Output of a DFT surrogate (not simulated directly):

NbNa3S4 (Fdd2, No. 43) by ML-DFT-HSE06 -> predicted energy gap 3.2 eV
TiLi2Rb2Se4 (I-42m, No. 121) by ML-DFT-HSE06 -> predicted energy gap 2.9 eV
IrCeCaSrO6 (P21, No. 4) by ML-DFT-HSE06 -> predicted energy gap 1.5 eV
SnMnF8 (C2/m) by ML-DFT-HSE06 -> predicted energy gap 4.2 eV
CoAlBAsO6 (P-1, No. 2) by ML-DFT-HSE06 -> predicted energy gap 4.5 eV
Mn2GeSi4O12 (P1, No. 1) by ML-DFT-HSE06 -> predicted energy gap 4.2 eV
BaGa2Sn2 (P4/nmm) by ML-DFT-HSE06 -> predicted energy gap 0.0 eV
BiSnSb (P4/nmm, No. 129) by ML-DFT-HSE06 -> predicted energy gap 0.0 eV
C10H8Br2Fe (P21, No. 4) by ML-DFT-HSE06 -> predicted energy gap 4.0 eV
InSn2H6 (Pnnm, No. 58) by ML-DFT-HSE06 -> predicted energy gap 0.0 eV
Au2TlRbS2 (Amm2, No. 38) by ML-DD-r2SCANH with spin-orbit coupling -> predicted energy gap 2.3 eV
Ti5AlAcCa2Sr3O18 (P21/m, No. 11) by ML-HSEsol -> predicted energy gap 3.7 eV
BiO12Ge4H20N8P3 (P1, No. 1) by ML-GW (G0W0 from r2SCAN) -> predicted energy gap 6.3 eV
Ga2CdHfSiAs5 (I-42m, No. 121) by ML-HSE06+D3 -> predicted energy gap 0.0 eV
In6EuBa3K2GeO16 (I-42d, No. 122) by ML-DFT-HSE06 -> predicted energy gap 0.4 eV
Ra7CaMn4Fe4O24 (R3m) by ML-DFT-HSE06 -> predicted energy gap 0.0 eV